Surrogate-model predictions

At the ML-r2SCAN+rVV10 level, P63/m Si3N4(10-10) on P63/m PrBr3(10-10) shows a work per unit area to separate the interface into two free surfaces of 0.49 J m⁻².
According to ML-r2SCAN+rVV10, trigonal La<sub>2</sub>O<sub>3</sub>(01-11) with a PtTe<sub>2</sub>(0001) overlayer (remark: this method failed a lab check: work of separation) has a work per unit area to separate the interface into two free surfaces of 0.49 J m⁻².
At the ML-r2SCAN+rVV10 level, Li(110) with a LaBi(100) overlayer shows a work per unit area to separate the interface into two free surfaces of 0.96 J m⁻².
According to ML-r2SCAN+rVV10, GdSb(100) with a LiPd(0001) overlayer has a work per unit area to separate the interface into two free surfaces of 2.35 J m⁻².